Estimates, from a fitted model

# ML-estimated forbidden gap [eV]; ML-estimated H_V [GPa]; ML-estimated bulk modulus [GPa]; ML-estimated highest zone-center phonon frequency [cm⁻¹]
Dy2BrClO2: 5.52 2.88 52 543
Rb5Li5.64Ag0.36B11O22: 4.77 3.95 41.1 1561
In₀.₉Cr₀.₁CuTe₂: 0.96 1.84 41.7 212
DySBiO₂: 1.55 3.19 88 510
Ag₂NiS₂: 0.60 0.94 76 340
Al₀.₉₅In₀.₀₅N: 5.43 16.7 202 779
H₀.₆F₁.₄: 5.86 0.59 6.4 2101
Pr₀.₂₅Ce₂.₇₅MoO₇: 1.92 7.9 116 753
Ba₂TiO₃F₂: 3.49 3.93 73 823
CAs₃N₂Cl₁₃: 3.95 0.61 9.3 1236
KLiGdSbO₅: 4.34 5.1 86 751
Na₂Tl₂B₉.₉Cr₀.₁O₁₇: 3.34 4.74 39.9 1656
CsGeSb: 0.75 1.99 23.1 214
Ba₄V₂Te₆O₂₁: 2.95 3.32 46.9 876
CrPSe₄: 0.99 2.45 29.3 486
HfCs₂Se₃ (P2₁/m): 2.18 1.07 18.1 251
Cs₂Te₁.₄Sn₀.₆Br₃I₃: 1.50 0.65 12.0 208
Li₂Ca₂C₃O₉: 7.12 3.09 63 1488
Ba₂.₉₇Eu₀.₀₃Al₂O₆: 5.22 6.0 96 802
RbLiSe: 3.19 0.98 23.8 346
Cs₂TiGa₁₀Hg₈O₂₆: 2.87 4.70 95 854
Na2CdSi2S6: 3.26 1.98 28.3 582
Na2V4S4O19: 2.22 5.3 45.7 1185
CsRbP₂S₈: 3.01 1.04 12.3 634